Surrogate-model predictions

With ML-estimated HSE06, we obtain for a nearest-neighbor pair of Cl in place of one N atom and C at a N site in bulk hexagonal BN (remark: shallow levels aren't counted) a thermodynamic charge transition level (+2/+1) from the valence band of 0.23 eV.
Calculations on the Cl_i defect and Cu on the Y sublattice side by side in cubic Y2O3 (Ia-3) with surrogate HSE06 (remark: shallow levels aren't counted) yield a -1/-2 level, VBM-referenced of 3.15 eV.
Calculations on Te atom at an interstitial site carrying total charge +2 in HfO2 (P21/c) (monoclinic) with ML-predicted HSE06 yield a hopping barrier for long-range diffusion of 2.51 eV.
Calculations on migration of the vanadium interstitial in ordered zincblende Si0.5Ge0.5 (q=+1) with ML-estimated HSE06 hybrid DFT yield a migration barrier of 1.14 eV.